Inset: CaZn8As6; ML-estimated longitudinal sound speed = 4.28 km·s⁻¹.